Properties predicted by machine learning for real and hypothetical materials (not first-principles results):

| formula | symmetry | system | method | remark | result |
|---|---|---|---|---|---|
| amorphous InN (atomic ratio In:N = 64:36, 2.397 g/cm3) | - | - | ML-r²SCAN+rVV10 | a learned potential made the glass | Young's modulus of elasticity 85 GPa |
| orthorhombic Rb<sub>2</sub>MoO<sub>6</sub>S | Pnma | 300 K | ML-r2SCAN | - | phonon thermal conductivity of the isotopically pure crystal 0.68 W/(m K) |